# Properties predicted by machine learning for possibly hypothetical materials (not calculations)

Crystal & Space group & System & Theory & Remark & Result \\
\hline
Pr$_{2}$O$_{3}$ deposited on ML MoTe$_{2}$ & - & - & ML-r²SCAN with hybrid band edges & a learned potential made the glass; this method failed a lab check; 4f levels left out & conduction band offset (CBO, the insulator relative to the semiconductor) 2.92 eV \\
hexagonal Mg(10$\bar{1}$0)/rhombohedral LaCuO$_{2}$(01$\bar{1}$2) Schottky contact & - & - & ML-r²SCAN+rVV10 with HSE06 band edges & this method failed a lab check & Schottky barrier Φ$_{n}$ 0.84 eV \\
Ag$_{3}$AsO$_{4}$ (silver arsenate) & Pmn2$_{1}$ & - & ML-r²SCANh & without LO-TO splitting & maximum zone-center phonon frequency (no LO-TO splitting) 807 1/cm \\
CaSi2 & P6/mmm & (10-12) surface & ML-r2SCAN meta-GGA & - & γ$_{surf}$ 0.50 J m⁻² \\
K$_{12}$LaMo$_{5}$O$_{24}$ & P1 & (01$\bar{1}$)-oriented surface & ML-r2SCAN meta-GGA & - & γ$_{surf}$ 0.34 J m⁻² \\
cubic FeNi$_{3}$(100) on rhombohedral Y$_{2}$C(0001) & - & - & ML-r²SCAN+rVV10 & this method failed a lab check & ideal work of separation 3.54 J m⁻² \\
Sr2MgWO6 & I4/m & Cr on Mg's site & ML-r²SCAN with HSE06 band edges & further charges may be stable & ε(+/0) − E$_{v}$ 3.88 eV \\
amorphous germanium-antimony-tellurium (7 at.% Ge, 24 at.% Sb and 69 at.% Te) & - & - & ML-r²SCAN+rVV10 & a learned potential made the glass & formation energy per atom (E$_{form}$) 0.04 eV/atom \\
film of ScB$_{2}$ on AlGaSb$_{2}$(001) & - & - & ML-r2SCAN meta-GGA & - & interface energy E$_{int}$ 1.28 J m⁻² \\
LaNdO$_{3}$ & Pnma & lanthanum diffusion via vacancies, ion charge: 3, path: the easiest & ML-r²SCAN on a learned potential's paths & - & barrier height for migration 2.85 eV \\
MnFeRuAs & F-43m & (110) surface & ML-r2SCAN meta-GGA & - & E$_{vac}$ − E$_{F}$ 4.40 eV \\
Pt$_{3}$Sn(111) on top of MgSiN$_{2}$(100) & - & - & ML-r²SCAN+rVV10 with HSE06 band edges & - & Schottky barrier Φ$_{n}$ 3.68 eV \\
film of Ti$_{2}$N on ZnO(000$\bar{1}$) & - & - & ML-r²SCAN with HSE06 band edges & this method failed a lab check & Schottky barrier Φ$_{n}$ 0.02 eV \\
HfO$_{2}$ (hafnium oxide) & Pbca & ruthenium at an interstitial site, defect formation energy minimized over growth conditions & ML-r²SCAN with HSE06 band edges & further charges may be stable & formation energy with the Fermi level at midgap 4.91 eV \\
Na2Ca3F8 & C2/m & - & ML-r²SCAN+U & - & electron effective mass m* 0.59 m_e \\
double half-Heusler Ti$_{2}$Ni$_{2}$InSb & - & antimony monovacancy & ML-HSE06 hybrid DFT & further charges may be stable & ε(0/-) − E$_{v}$ 0.46 eV \\
crystalline Ta$_{3}$NiN$_{4}$ deposited on ZrO$_{2}$, with 7 O/nm² at the interface & - & - & ML-r2SCAN meta-GGA & a learned potential made the glass; this method failed a lab check & eWF 4.92 eV \\
WSi$_{2}$(110)/ML ZrS$_{2}$ & - & - & ML-r²SCAN+rVV10 with HSE06 band edges & this method failed a lab check & Schottky barrier Φ$_{n}$ 0.38 eV \\
Co$_{2}$Sn$_{2}$GeRu$_{3}$ & Pbam & - & ML-r2SCAN meta-GGA & - & bare plasma frequency ω$_{pl}$ 3.20 eV \\
LaY2SnRu & Pnma & - & ML-r2SCAN meta-GGA & - & bare plasma frequency ω$_{pl}$ 2.37 eV \\
RbZn$_{2}$(BO$_{3}$)Cl$_{2}$ & P2$_{1}$ & (011)-oriented surface & ML-r2SCAN meta-GGA & - & ionization energy 6.39 eV \\
Ba$_{3}$LaRhO$_{6}$ & R$\bar{3}$c & 300 K & ML-r2SCAN meta-GGA & - & phonon thermal conductivity of the isotopically pure crystal 4.2 W/(m K) \\
Sc$_{2}$Pt$_{3}$Si$_{5}$ & Ibam & (121)-oriented surface & ML-r2SCAN meta-GGA & - & E$_{vac}$ − E$_{F}$ 4.39 eV \\
Nb$_{3}$Co$_{8}$Pt & P3m1 & - & ML-r2SCAN meta-GGA & - & bare plasma frequency ω$_{pl}$ 2.18 eV \\